Surrogate-model predictions

formula & functional & remark & result \\
\hline
K2UO4(001)/TbN(100) & estimated r2SCAN+rVV10 & - & work per unit area to separate the interface into two free surfaces 0.6 J/m^2 \\
Im-3m Na(100) on P4/nmm LaSF(001) & estimated r2SCAN+rVV10 & this method failed a lab check: work of separation & work per unit area to separate the interface into two free surfaces 0.63 J/m^2 \\
Al3Sc(111) on top of TaC(001) (rock salt type) & estimated r2SCAN+rVV10 & this method has passed no lab check, and failed one on pairs that react & reversible work per unit area to separate the interface into two free surfaces 1.94 J/m^2 \\
Cr3C2(100)/Cu(100) & estimated r2SCAN+rVV10 & - & work per unit area to separate the interface into two free surfaces 3.75 J/m^2 \\
TmMg(100)/Cu3Au(111) & estimated r2SCAN+rVV10 & - & work per unit area to separate the interface into two free surfaces 2.95 J/m^2 \\
PtS(100)/K2O(111) & estimated r2SCAN+rVV10 & - & work per unit area to separate the interface into two free surfaces 1.48 J/m^2 \\
Pm-3m YPd3(111) on Im-3m Mo(100) & estimated r2SCAN+rVV10 & - & work per unit area to separate the interface into two free surfaces 3.51 J/m^2 \\
AlAs(111)B/SrF2(111) & estimated r2SCAN+rVV10 & - & work per unit area to separate the interface into two free surfaces 0.64 J/m^2 \\
NbAs(101)/TlErS2(0001) & estimated r2SCAN+rVV10 & this method failed a lab check: work of separation & work per unit area to separate the interface into two free surfaces 0.59 J/m^2 \\
HfGeO4(001)/Ca4Bi2O(001) & estimated r2SCAN+rVV10 & - & work per unit area to separate the interface into two free surfaces 0.77 J/m^2 \\
La(001) on top of Al2O3(01−12) (corundum structure) & estimated r2SCAN+rVV10 & this method failed a lab check: a work of adhesion's change between two substrates & reversible work per unit area to separate the interface into two free surfaces 1.46 J/m^2 \\
Zn(10-10)/InTaO4(010) & estimated r2SCAN+rVV10 & this method failed a lab check: work of separation & work per unit area to separate the interface into two free surfaces 1.03 J/m^2 \\